ML-r²SCAN gives La6PtGa2 [P-62m] an interband part of Im ε(ω) at a photon energy of 1.5 eV of 31.0.